(001) Ca3GaN3 surface (P21/c), from the bulk band edges
functional: ML-HSE06
ionization potential (IP): 3.12 eV